Q: What does ML-r²SCAN give for calcium gallate (space group Pbcm, #57)?
A: The direction-averaged phonon thermal conductivity of the isotopically pure crystal at 300 K from the Boltzmann transport equation with r2SCAN is 4.6 W/(m·K).